Rough figures, taken from calculations and perturbed at random

At the approximate HSE06 level, a complex of Te on the Si sublattice and Te on the Si sublattice at nearest-neighbour separation in Si-I shows a transition level above valence band (+1/0) of 0.88 eV.

At the approximate HSE06 level, a vacant C site with N on the C sublattice as its nearest neighbour in 4H-SiC shows a ε(+3/+2) above the valence band maximum of 0.55 eV.

At the approximate HSE06 level, a complex of S on the O site and Ti replacing a Hf atom in monoclinic HfO2 (remark: S_O–Ti_Hf(+6) may not be converged; the host may rearrange around S_O–Ti_Hf(+6)) shows a (+6/+4) level measured from the valence band maximum of 0.75 eV.

At the approximate HSE06 level, the F_O-Si_Ga complex in β-Ga2O3 (C2/m) (remark: F_O–Si_Ga(0) has rearranged away from the named sites; at or just beyond a band edge in HSE06) shows a ε(+2/0) referenced to the valence band edge of 3.58 eV.

According to approximate HSE06, scandium on the aluminum site paired with the nitrogen vacancy in wurtzite AlN has an energy of the -1/-2 transition above the valence band top of 5.57 eV.

According to approximate HSE06, the C_N-O_N complex in wurtzite GaN (P63mc) has a transition level above valence band (+1/0) of 1.12 eV.